A fitted model's guesses for known or invented materials (not first-principles results)

The (110) surface of Tc [Im-3m] was studied in ML-DFT (r2SCAN), where its adsorption energy E_ads of F at the r2SCAN level equals -1.22 eV.

Within ML-RPBE, the (2-1-16) Ba6AgO2 surface [R-3] is found to have a ΔE_C (RPBE) of 3.13 eV.

Within ML-BEEF-vdW, on RPBE's structures, the (10-11) Ni4AlAs3 surface [P-6m2] is found to have an adsorption energy ΔE_H calculated with the BEEF-vdW functional of -0.12 eV.

the (0001) Mn17S18 surface [R-3m] was studied in ML-RPBE, where its ΔE_ads(OH) at the RPBE level equals 0.40 eV.